Machine-learning estimates, not calculations

Compound; Theory; Remark; Work of separation [J/m²]
Pnma GeS(100) on P-3m1 SnS2(0001); surrogate r2SCAN+rVV10; -; 0.3
Ag (001) on a B-terminated ScB2 (11−21) (aluminium diboride type) substrate; surrogate r2SCAN+rVV10; this method has passed no lab check, and failed one on pairs that react; 2.2